Values estimated by a neural network (not first-principles results).

According to ML-HSE06 with spin–orbit coupling, an In0.375Ga0.625As/In0.25Ga0.75As heterostructure grown on InP(110) (remark: this method failed a lab check) has a conduction band lineup (second layer measured from the first layer) of -0.01 eV. According to ML-HSE06 with spin–orbit coupling, a GaAs0.8125P0.1875/GaAs0.0625P0.8125Sb0.125 heterostructure grown on ZnSe(110) (remark: this method failed a lab check) has a conduction band lineup (second layer measured from the first layer) of 0.16 eV. According to ML-HSE06 with spin–orbit coupling, a GaAs0.25Sb0.75/GaAs0.5Sb0.5 heterostructure grown on InP(001) (remark: this method failed a lab check) has a conduction band lineup (second layer measured from the first layer) of -0.15 eV. At the ML-HSE06 with spin–orbit coupling level, an In0.125Al0.125Ga0.75As0.4375Sb0.5625/CdS0.6875Se0.3125 heterostructure grown on InP(001) (remark: this method failed a lab check) shows a conduction band lineup (second layer measured from the first layer) of -0.57 eV. According to ML-HSE06 with spin–orbit coupling, an In0.875Ga0.125As/In0.375Al0.375Ga0.25As0.5Sb0.5 heterostructure grown on In0.375Al0.625Sb(001) (remark: this method failed a lab check) has a conduction band lineup (second layer measured from the first layer) of 0.71 eV. According to ML-HSE06 with spin–orbit coupling, CdS0.75Te0.25/In0.6875Ga0.3125As on InAs0.625Sb0.375(001) (remark: this method failed a lab check) has a conduction band lineup (second layer measured from the first layer) of -0.52 eV. At the ML-HSE06 with spin–orbit coupling level, an In0.5625Ga0.4375As/In0.3125Ga0.6875As0.9375P0.0625 heterostructure grown on In0.375Ga0.625As(001) (remark: this method failed a lab check) shows a conduction band lineup (second layer measured from the first layer) of 0.11 eV. At the ML-HSE06 with spin–orbit coupling level, an Al0.625Ga0.375As/In0.6875Al0.25Ga0.0625As0.4375P0.5625 heterostructure grown on AlP0.8125Sb0.1875(001) (remark: this method failed a lab check) shows a conduction band lineup (second layer measured from the first layer) of -0.23 eV. According to ML-HSE06 with spin–orbit coupling, an AlSb/In0.8125Ga0.1875As heterostructure grown on InAs(110) (remark: this method failed a lab check) has a conduction band lineup (second layer measured from the first layer) of -1.37 eV. At the ML-HSE06 with spin–orbit coupling level, a Si/In0.5Al0.125Ga0.375As0.8125P0.1875 heterostructure grown on GaAs(001) (remark: this method failed a lab check) shows a conduction band lineup (second layer measured from the first layer) of 0.42 eV. According to ML-HSE06 with spin–orbit coupling, a ZnS0.625Se0.0625Te0.3125/In0.4375Ga0.5625P heterostructure grown on GaAs(001) (remark: this method failed a lab check) has a conduction band lineup (second layer measured from the first layer) of -0.05 eV. At the ML-HSE06 with spin–orbit coupling level, an InAs/In0.5625Al0.4375As0.125Sb0.875 heterostructure grown on In0.875Al0.125As(001) (remark: this method failed a lab check) shows a conduction band lineup (second layer measured from the first layer) of 1.13 eV. According to ML-HSE06 with spin–orbit coupling, Al0.3125Ga0.6875As0.5625P0.4375/In0.1875Al0.5625Ga0.25As on In0.25Al0.75P(001) (remark: this method failed a lab check) has a conduction band lineup (second layer measured from the first layer) of -0.10 eV. According to ML-HSE06 with spin–orbit coupling, Zn0.4375Cd0.5625S/Si0.59375Ge0.40625 on Ge(001) (remark: this method failed a lab check) has a conduction band lineup (second layer measured from the first layer) of 0.01 eV. According to ML-HSE06 with spin–orbit coupling, an In0.0625Al0.9375As0.625Sb0.375/In0.4375Al0.5625As heterostructure grown on InP(001) (remark: this method failed a lab check) has a conduction band lineup (second layer measured from the first layer) of -0.29 eV. At the ML-HSE06 with spin–orbit coupling level, Si0.09375Ge0.90625/Al0.3125Ga0.6875As0.9375Sb0.0625 on InP(001) (remark: this method failed a lab check) shows a conduction band lineup (second layer measured from the first layer) of 0.29 eV. According to ML-HSE06 with spin–orbit coupling, an In0.3125Ga0.6875As/AlSb heterostructure grown on InP(001) (remark: this method failed a lab check) has a conduction band lineup (second layer measured from the first layer) of 0.82 eV. At the ML-HSE06 with spin–orbit coupling level, an In0.1875Al0.8125As0.25Sb0.75/InAs0.125P0.5625Sb0.3125 heterostructure grown on GaSb(001) (remark: this method failed a lab check) shows a conduction band lineup (second layer measured from the first layer) of -1.01 eV. At the ML-HSE06 with spin–orbit coupling level, an InAs/Hg0.5Zn0.0625Mg0.4375Se heterostructure grown on GaAs(001) (remark: this method failed a lab check) shows a conduction band lineup (second layer measured from the first layer) of 0.01 eV. At the ML-HSE06 with spin–orbit coupling level, AlSb/AlAs0.1875Sb0.8125 on GaSb(110) (remark: this method failed a lab check) shows a conduction band lineup (second layer measured from the first layer) of -0.03 eV. At the ML-HSE06 with spin–orbit coupling level, an InAs0.625P0.375/In0.75Al0.25As0.75Sb0.25 heterostructure grown on InP(110) (remark: this method failed a lab check) shows a conduction band lineup (second layer measured from the first layer) of 0.25 eV. At the ML-HSE06 with spin–orbit coupling level, an In0.1875Ga0.8125As0.5Sb0.5/In0.9375Ga0.0625P heterostructure grown on Ge(110) (remark: this method failed a lab check) shows a conduction band lineup (second layer measured from the first layer) of -0.01 eV. According to ML-HSE06 with spin–orbit coupling, a ZnS0.3125Se0.6875/AlAs heterostructure grown on ZnS0.3125Se0.6875(001) (remark: this method failed a lab check) has a conduction band lineup (second layer measured from the first layer) of -0.02 eV. At the ML-HSE06 with spin–orbit coupling level, an In0.5625Al0.4375P/In0.3125Ga0.6875As0.1875P0.8125 heterostructure grown on InP(110) (remark: this method failed a lab check) shows a conduction band lineup (second layer measured from the first layer) of -0.44 eV.